{"compound": "monoclinic Al2Ag2SeS3", "space_group": "C2", "system": "(11-1) facet, from the bulk band edges", "method": "ML-DFT-HSE06", "ionisation energy [eV]": 6.68}
{"compound": "cubic BaF2(110) on top of monoclinic Al2O3(100)", "method": "ML-r2SCAN+rVV10", "remark": "this method failed a lab check", "interface separation energy [J m⁻²]": 0.63}
{"compound": "hexagonal Hf3MgN2", "space_group": "P63/mmc", "system": "(10-10) facet", "method": "ML-RPBE", "E_ads(N) from RPBE [eV]": -2.21}
{"compound": "Zn(10-10)/single-layer GeS", "method": "ML-r2SCAN+rVV10", "unrelaxed interfacial cleavage energy [J m⁻²]": 0.52}
{"compound": "monoclinic Rh11IrZn3Ta2", "space_group": "C2/m", "method": "ML-DFT-r2SCAN", "plasma energy [eV]": 3.31}
{"compound": "RbAgZrS3", "space_group": "P21/m", "method": "ML-DFT-HSE06", "predicted bandgap [eV]": 1.67}
{"compound": "hexagonal SnBe4CaO7", "space_group": "P63mc", "method": "ML-DFT-r2SCAN", "predicted bandgap [eV]": 5.09}
{"compound": "triclinic Ga5Cd4KS12", "space_group": "P1", "method": "ML-DFT-HSE06", "predicted bandgap [eV]": 3.04}
{"compound": "LaCo2Si2", "space_group": "I4/mmm", "system": "neutral La vacancy, La-rich", "method": "ML-DFT-r2SCAN", "formation enthalpy [eV]": 4.56}
{"compound": "monolayer BiOCl on Ti(10-10)", "method": "ML-r2SCAN+rVV10 with HSE06 band edges", "remark": "this method failed a lab check", "n-type SBH [eV]": 0.38}
{"compound": "α-Ga2O3(0001) contacted by Au2Pb", "method": "ML-r2SCAN with HSE06 band edges", "remark": "this method failed a lab check", "n-type SBH [eV]": 1.62}
{"compound": "P4/mcc NbTe4(100) on Fm-3m CoSi2(111)", "method": "ML-r2SCAN+rVV10", "remark": "this method failed a lab check", "interface separation energy [J m⁻²]": 0.90}
{"compound": "monoclinic Ag2Te3O8", "space_group": "P21/c", "system": "vacancy-mediated tellurium self-diffusion, ion charge: 3, path: the easiest", "method": "ML-r2SCAN on a learned potential's paths", "Em [eV]": 1.54}
{"compound": "trigonal Sn8Cu32Ga7La16Ge", "space_group": "P-3m1", "method": "ML-DFT-r2SCAN", "incompressibility [GPa]": 80}
{"compound": "crystalline WN in contact with a-SiO2", "method": "ML-DFT-r2SCAN", "remark": "a learned potential made the glass; this method failed a lab check", "Φm,eff [eV]": 4.36}
{"compound": "orthorhombic La2O3", "space_group": "Pbca", "system": "(010) facet", "method": "ML-r2SCAN+rVV10", "ionisation energy [eV]": 4.33}
{"compound": "tetragonal Ga5CoTi", "space_group": "P4/mmm", "system": "(100) facet", "method": "ML-DFT-r2SCAN", "γ_surf [J m⁻²]": 1.26}
{"compound": "monolayer α-In2Se3 (tetrahedral In down) on IrO2(110)", "method": "ML-r2SCAN+rVV10 with HSE06 band edges", "remark": "this method failed a lab check", "n-type SBH [eV]": 0.74}
{"compound": "Ta3AlCo4Si4Ni2", "space_group": "R-3m", "method": "ML-DFT-r2SCAN", "incompressibility [GPa]": 223}
{"compound": "interface of In0.25Ga0.75As0.3125Sb0.6875 with GaAs1−xSbx (x = 0.4375) grown on In0.875Al0.125As(001)", "method": "ML-HSE06 + SOC", "remark": "this method failed a lab check", "Ev(In0.25Ga0.75As0.3125Sb0.6875) - Ev(GaAs0.5625Sb0.4375) [eV]": 0.08}
{"compound": "BaMn2Cr2F12", "space_group": "P-4m2", "method": "ML-DFT-r2SCAN", "CBM effective mass [m0]": 4.7}
{"compound": "Y2Se3", "space_group": "P21/c", "system": "(21-3) surface", "method": "ML-r2SCAN+rVV10", "γ_surf [J m⁻²]": 0.69}
{"compound": "Pt(001) deposited on K2NiF4-type Sr2TiO4(001)", "method": "ML-r2SCAN+rVV10 with HSE06 band edges", "n-type SBH [eV]": 1.01}
{"compound": "VS2/single-layer MoTe2", "method": "ML-r2SCAN+rVV10 with HSE06 band edges", "remark": "this method failed a lab check", "n-type SBH [eV]": 1.30}